# A fitted model's guesses for real and hypothetical materials (not calculations)

ML-HSE06 run on MgO4Se in Pnma, #62, point defect Cu_Mg (remark: further charges may be stable) finished: transition level ε(0/−) measured from the VBM = 4.2 eV
ML-r2SCAN run on S27Sb17 in P1, #1 finished: plasma energy ħω_p (r2SCAN) = 0.8 eV
ML-HSE06 run on CO3RbTl in C2/m, #12, point defect C_Rb (remark: further charges may be stable) finished: transition level ε(0/−) measured from the VBM = 3.0 eV
ML-r2SCAN+rVV10 run on amorphous Ti85Ta14Si1 oxide (remark: a learned potential made the glass) finished: mass density ρ_m = 4.6 g/cm³